Surrogate-model predictions:

| crystal | symmetry | method | enthalpy of formation [eV atom⁻¹] |
|---|---|---|---|
| Mg2CuSi (magnesium copper silicide) | No. 38 | ML-DFT (r2SCAN) | -0.10 |